Estimated by a model fitted to DFT

cubic Cu$_3$Au (100)/tetragonal Ba$_4$Sb$_2$O (001) interface by ML-predicted r2SCAN+rVV10 (remark: this method failed a lab check: work of separation) -> work of separation 1.3 J/m²